ML-r2SCAN predicts that Zn4Co in I4/mmm has a spin polarization P at the Fermi energy of -13 %.

ML-r2SCAN gives Ir16BeY7O48 in P31m a spin polarization P at the Fermi energy of -36 %.